Learned estimates of DFT results for known or invented materials.

Q: What does ML-r2SCAN give for Mg2IrGa2 (space group C2/m)?
A: The states at Fermi level is 0.333 per eV per atom.

Task: estimate the ML-r2SCAN+rVV10 result for LiZnInF6 (lithium zinc indium fluoride) (space group P321).
Answer: density 4.89 g/cm³